## Pb3TeO6 (space group C2/c)
ML-r2SCAN + SOC results
bandgap (r2SCAN, SOC included): 2.48 eV

## Sr2TlO3Br (space group P4/nmm)
ML-r2SCAN + SOC results
bandgap (r2SCAN, SOC included): 1.07 eV